# Machine-learning estimates (not simulated directly)

Sr₄In₈BiTeAs₉ (P1̄); ML-r2SCAN shifted to the HSE06 gap; direct absorption coefficient at 589 nm: 13.6 per μm
C₆H₁₂Cl₄Te₂O₂Sn (P1̄); ML-r2SCAN+rVV10 shifted to the HSE06 gap; direct absorption coefficient at 589 nm: 0.0 per μm
Mg₃Si₉WN₁₆ (P2₁/c); ML-r2SCAN+rVV10 shifted to the HSE06 gap; direct absorption coefficient at 589 nm: 0.0 per μm
Sb2TeO5 (Cmcm); ML-r2SCAN+rVV10 shifted to the HSE06 gap; direct absorption coefficient at 589 nm: 0.0 per μm
Tl₁₄H₁₂Br₂AgN₂O₄ (C2/c); ML-r2SCAN+rVV10 shifted to the HSE06 gap; direct absorption coefficient at 589 nm: 4.2 per μm
Cu₂HgI₃H (F4̄3m); ML-r2SCAN+rVV10 shifted to the HSE06 gap; direct absorption coefficient at 589 nm: 4.8 per μm
C₆H₁₆N₆S₆ (P2₁/c); ML-r2SCAN+rVV10 shifted to the HSE06 gap; direct absorption coefficient at 589 nm: 0.0 per μm
Cs₃Nd₂LuO₆ (C2/m); ML-r2SCAN shifted to the HSE06 gap; direct absorption coefficient at 589 nm: 0.0 per μm